Surrogate-model predictions

Crystal, System, Functional, Binding energy (positive if they attract) (between neutral defects) [eV]
wurtzite aluminium nitride, defect pair of an Al vacancy defect and a La dopant on an Al site, ML-HSE, 1.04